P-62m Pd2Si(0001) on P3121 GeO2(10-10) by ML-r2SCAN+rVV10 with HSE06 band edges (remark: this method failed a lab check) => electron injection barrier 1.69 eV